Estimated by a model fitted to DFT

Task: estimate the ML-predicted hybrid DFT (HSE06) result for beryllium at an interstitial site adjacent to a vanadium-for-silicon substitution in 4H-CSi.
Answer: binding energy (positive if they attract) (between neutral defects) 1.3 eV